Learned estimates of DFT results for known or invented materials (not calculations)

Calculations on melt-quenched amorphous Si$_{0.4}$C$_{0.6}$ (2.225 g/cm3) with ML-r2SCAN+rVV10 (remark: a learned potential made the glass) yield a Young's modulus of 175 GPa.
Calculations on a C2/c zinc metasilicate (110)/R$\bar{3}$c gallium oxide (10$\bar{1}$1) junction with ML-r2SCAN+rVV10 (remark: this method failed a lab check) yield a work of separation of 1.42 J/m².